glassy C88N6Zr6 (ρ = 2.513 g/cm³) was studied in ML-r²SCAN+rVV10 (remark: a learned potential made the glass), where its formation energy equals 0.39 eV/atom.

As16Cu7NaTe8 (No. 82) was studied in ML-DFT-r2SCAN, where its bulk modulus equals 50.4 GPa.